* C4H8N2O6U (space group C2/c): ML-r2SCANh static dielectric constant κ 5.3
* MgCr(O2)(PO4) (space group #12): ML-r2SCAN+U and HSE06 static dielectric constant κ 9
* SrY2IrO6 (space group P21/c): ML-r²SCAN static dielectric constant κ 18
* MnF2 (space group #136): ML-r2SCAN+U and HSE06 static dielectric constant κ 7
* FrTaB2O6 (space group #31): ML-r2SCAN+rVV10 static dielectric constant κ 14
* AmTa6AlBi4O24 (space group #4): ML-r2SCAN+U, with HSE06's ε∞ static dielectric constant κ 45
* La2MoO6 (space group #121): ML-r²SCAN static dielectric constant κ 14
* Na2TiNbSi2O8(AsO4) (space group #9): ML-PBE0 static dielectric constant κ 15